Estimates for ideal, clean interfaces

Calculations on PtO2 (010) [Pnnm] covered by InGaP2 (112) [P-4m2] [zincblende (110)] with ML-estimated r²SCAN+rVV10 yield an interfacial work of separation of 2.67 J/m2.